Approximate values: calculated results with some random noise added.

For a nearest-neighbor S_N–O_N pair in gallium(III) nitride, the binding energy Eb (EF at the VBM, positive if bound) at the approximate HSE06 level of theory is about -0.29 eV.
For the energy for Ga-site substitution in the second GaAs atomic layer with respect to the main interfacial site for Si in place of Ga or In at the interface of In0.5Ga0.5P on GaAs(001) (1.56×10¹⁴ per cm²), the approximate r²SCAN value is about 0.2 eV.
Approximate HSE06 binding energy Eb (neutral pair from neutral constituents, positive if bound) for a nearest-neighbor C_B–C_B pair in hexagonal boron nitride: 0.22 eV.
Based on approximate r²SCAN+rVV10 with HSE06 band edges, the conduction band discontinuity ΔEc (positive if higher in Y₂Ge₂O₇) for P43212 Y2Ge2O7(001) on Fm-3m CdO(100) is estimated at about 3.69 eV.
